Surrogate-model predictions

According to surrogate r2SCAN+rVV10, Pm-3m ThRh3(111) on P-421c Pd4Se(100) has an ideal work of separation (W_sep) of 3.7 J/m2. According to surrogate r2SCAN+rVV10, Pm-3m VTc(100) on I-42d AgAlSe2(101) (remark: this method failed a lab check: work of separation) has an ideal work of separation (W_sep) of 2.5 J/m2. At the surrogate r2SCAN+rVV10 level, I41/amd MoB(001) on Pnma FeB(001) shows an ideal work of separation (W_sep) of 3.9 J/m2. According to surrogate r2SCAN+rVV10, Pt3Sn(111) bonded to ZrO2-terminated BaZrO3(001) (remark: this method failed a lab check: a work of adhesion's change between two substrates) has a separation work of 1.1 J/m2. According to surrogate r2SCAN+rVV10, P63/mmc Ti2GaC(10-10)/P4/mmm FePd(101) has an ideal work of separation (W_sep) of 2.4 J/m2. At the surrogate r2SCAN+rVV10 level, Pnma BiF3(010)/R-3m Sb2Te3(0001) shows an ideal work of separation (W_sep) of 0.2 J/m2. At the surrogate r2SCAN+rVV10 level, P-62m Pd2Ge(10-10)/Pm-3m SmRh(110) shows an ideal work of separation (W_sep) of 2.9 J/m2. According to surrogate r2SCAN+rVV10, I4/mcm Hf2Si(001) on Pm-3m Sc3InN(100) has an ideal work of separation (W_sep) of 3.3 J/m2.